# Predictions of a model fitted to DFT (not calculations)

The (110) facet of trirutile copper(II) tantalate was studied in ML-r²SCAN, where its ionization energy equals 6.87 eV.

Within ML-r²SCAN, Sr/V site exchange in Sr2V2O7 (distrontium divanadate) (No. 2) (charge: 0) is found to have an energy to exchange two nearby atoms of 4.96 eV.

Hf4Sc2In5Au (No. 65) was studied in ML-r²SCAN, where its formation energy equals -0.38 eV/atom.

Within ML-r²SCAN, amorphous Fe58Co38Hf4 oxide (remark: a learned potential made the glass) is found to have a static dielectric constant of 14.8.